Surrogate-model predictions for possibly hypothetical materials (not first-principles results).

Within ML-r²SCAN, non-crystalline B50Mo5Ta9W36 (remark: a learned potential made the glass; the modulus is about 15% above a fully relaxed glass's) is found to have an elastic modulus of 298 GPa.
AgCd2InS4 [Pmn21] was studied in ML-r2SCAN and r2SCAN+rVV10, where its low-frequency dielectric constant equals 8.9.
Within ML-r²SCAN, MoFe4Ge4 [I4/m] is found to have a predicted bandgap of 0.00 eV.
Within ML-HSE, substitutional Sb on the Sn site in SnTe [Pnma] (remark: further charges may be stable) is found to have a (+1/0) level relative to the valence band maximum of 0.47 eV.
CeMg2O6F12 [P6/mmm] was studied in ML-HSE, where its predicted bandgap equals 0.07 eV.
Substitutional Ge on the Al site in CdAlSbTe [R3m] was studied in ML-DD-RSH-CAM (remark: further charges may be stable), where its (+1/0) level relative to the valence band maximum equals 1.48 eV.
Ca3Zn2Si4Ni [Cmmm] was studied in ML-r²SCAN, where its bulk resistivity at room temperature equals 26.5 μΩ·cm.
Within ML-r2SCAN with hybrid band edges, the a-HfTiO4/Si interface (remark: a learned potential made the glass; this method failed a lab check) is found to have a conduction band offset E_c(HfTiO4) − E_c(Si) of 0.50 eV.